A machine-learned model estimated all of the following values to approximate the stated functional; they are not calculations or measurements. Some random noise has been added.

The complex binding energy (neutral defects, positive if bound) obtained with surrogate HSE06 for a nearest-neighbor Bi_N–Zr_i pair in beta-trisilicon tetranitride is -0.8 eV.
Result for a pair made of an interstitial Al atom and an interstitial W atom in rutile TiO2 (P42/mnm, #136), surrogate HSE06 level, complex binding energy (neutral pair from neutral constituents, positive means attraction): about -0.84 eV.
For the Ge_B–Ta_B pair in hexagonal boron nitride, the association energy for neutral pair from neutral constituents (energy cost of separating the pair) expected from surrogate HSE06 is 2.02 eV.
Next is a vanadium interstitial neighboring substitutional beryllium on the boron site in BN (F-43m, #216), where surrogate HSE06 puts the pairing energy for neutral defects (positive if bound) at 5.73 eV.
Going by surrogate HSE06, the complex binding energy for neutral defects (positive if bound) for the complex formed by the Ta interstitial and a missing Sn atom in tetragonal stannous oxide should be about 2.8 eV.
Property: binding energy (neutral defects, positive = bound); system: a substitutional Cd impurity at the W site neighboring a substitutional In impurity at the W site in tungstenite (WS$_{2}$) (P6$_{3}$/mmc); surrogate HSE06 value: about 0.89 eV.
Q: What is the surrogate HSE06 binding energy for a defect pair in 1L WSe2 with an extra O atom on the monolayer next to an extra Li atom on the monolayer (remark: all defects neutral)? A: 1.4 eV.
